These calculated values have been blurred a little, so none is exact.

For the Eb(sol–vac) (attraction positive) of diffusion of the Mo_Nb-V_Nb complex in Nb (Im-3m, No. 229, bcc), approximate r2SCAN yields 0.09 eV.
Within the approximate r2SCAN approximation, the Eb(sol–vac) (attraction positive) for diffusion of the Re_Mo-V_Mo complex in Mo (Im-3m, No. 229, bcc) takes the value 0.25 eV.
In the case of diffusion of the Sn_Nb-V_Nb complex in Nb (Im-3m, No. 229, bcc), the Eb(sol–vac) (attraction positive) from approximate r2SCAN is 0.45 eV.
The value we adopt for the approximate r2SCAN Eb(sol–vac) (attraction positive) of diffusion of the Al_Ag-V_Ag complex in Ag (Fm-3m, No. 225, fcc) is about 0.0 eV.
The approximate r2SCAN prediction for the Eb(sol–vac) (attraction positive) of Sn migration by the vacancy mechanism in Ag (Fm-3m, fcc, on Ag's site, paired with a vacancy of Ag) is about 0.15 eV.
Question: For diffusion of the W_Nb-V_Nb complex in Nb (Im-3m, No. 229, bcc), what is the Eb(sol–vac) (attraction positive) in approximate r2SCAN? Answer: 0.09 eV.
Evaluating the Eb(sol–vac) (attraction positive) for Co migration by the vacancy mechanism in Ta (Im-3m, bcc, on Ta's site, paired with a vacancy of Ta) with approximate r2SCAN gives about 0.3 eV.
The approximate r2SCAN Eb(sol–vac) (attraction positive) for Ge migration by the vacancy mechanism in Ru (P63/mmc, hcp, on Ru's site, paired with a vacancy of Ru) is 0.48 eV.
Our approximate r2SCAN estimate of the Eb(sol–vac) (attraction positive) for Sn migration by the vacancy mechanism in Ta (Im-3m, bcc, on Ta's site, paired with a vacancy of Ta) is about 0.30 eV.
